Task: estimate the ML-r2SCAN meta-GGA result for PdCuZn (P4/nmm).
Answer: permittivity at 633 nm (ε1) -11.3

Q: What does ML-r2SCAN meta-GGA give for La2CuSn (P6/mmm)?
A: The permittivity at 633 nm (ε1) is 1.4.